Estimates for ideal, clean interfaces

surrogate r²SCAN+rVV10 predicts that Pmn21 Cu2HgSiS4(010) on R-3m NaN3(11-20) has a work of interfacial separation of 0.29 J m⁻².
surrogate r²SCAN+rVV10 gives Pnma Ru4Si3(010) on P-6m2 TaN(11-20) a work of interfacial separation of 3.55 J m⁻².